Machine-learning estimates, not calculations

| Compound | Functional | Remark | Work of interfacial separation [J/m2] |
|---|---|---|---|
| P4/mmm TiAl(101) on Pm-3m TiTc(111) | ML-r2SCAN+rVV10 | - | 4.18 |
| trigonal SiO2(10-10) covered by Zr3O(0001) | ML-r2SCAN+rVV10 | this method failed a lab check: work of separation | 3.78 |
| Mo5Ge3(100) covered by Nb(100) | ML-r2SCAN+rVV10 | - | 3.32 |
| NdOBr(001) covered by Ba3As2O8(0001) | ML-r2SCAN+rVV10 | - | 0.24 |
| Pb(100) covered by PtTe(0001) | ML-r2SCAN+rVV10 | - | 0.76 |
| Sr2ZnN2(001) covered by Pd4Se(100) | ML-r2SCAN+rVV10 | this method failed a lab check: work of separation | 1.97 |
| Fm-3m LaH2(110) on Fd-3m ScNi2(110) | ML-r2SCAN+rVV10 | - | 2.29 |
| LiOH(001) covered by Nb(110) | ML-r2SCAN+rVV10 | this method failed a lab check: work of separation | 0.54 |